ML estimates (not first-principles results):

formula & space group & theory & modulus of rigidity [GPa] \\
\hline
ZnAg4As2 & R-3m & ML-r²SCAN & 12.9 \\
Sc₄RuRh & P4/mmm & ML-r²SCAN & 46.2 \\
ZnHfN₂ & I4₁/amd & ML-r2SCAN+rVV10 & 109 \\
CsFeMoO₅ & I4/mmm & ML-r²SCAN & 16.9 \\
Al₂IrPt₃Ga₄ & P4̄m2 & ML-r²SCAN & 46.1 \\
Zr₃CO & R3m & ML-r²SCAN & 91 \\
MnV₁₁N₆H₂ & Imm2 & ML-r²SCAN & 147 \\
Zr4Zn2As & Fd-3m & ML-r²SCAN & 45.1 \\
Sr₅Ca₄La₆Se₁₈ & I4̄2m & ML-r2SCAN+rVV10 & 30.0 \\
Sc₃Ru₄Sn & Im3̄m & ML-r²SCAN & 78 \\
Hf8Zr2V3Pt3N5 & P4/mmm & ML-r²SCAN & 117 \\
Ba₃AlAs₃ & Cmce & ML-r2SCAN+rVV10 & 19.3 \\
CaSbGaO₄ & Pnma & ML-r²SCAN & 42.9 \\
Ni6Ga & R-3 & ML-r²SCAN & 89 \\
Ti4C2H & R-3c & ML-r²SCAN & 87 \\
Ba₄Nd₂Cu₂O₉ & P4̄n2 & ML-r²SCAN & 51 \\